- rhombohedral AsS2Zr2 (R-3m): ML-r²SCAN+rVV10 absorption cross section per particle volume (C_abs/V) for a small sphere immersed in water, 700 to 1350 nm 9 μm²/μm³
- tetragonal Ga9La2Ru5 (I4/mmm): ML-r²SCAN absorption cross section per particle volume (C_abs/V) for a small sphere immersed in water, 700 to 1350 nm 3.7 μm²/μm³
- orthorhombic La2PPt7Rh (Amm2): ML-r²SCAN absorption cross section per particle volume (C_abs/V) for a small sphere immersed in water, 700 to 1350 nm 4.1 μm²/μm³
- monoclinic Sb3SiZr2 (P2_1/m): ML-r²SCAN absorption cross section per particle volume (C_abs/V) for a small sphere immersed in water, 700 to 1350 nm 3.7 μm²/μm³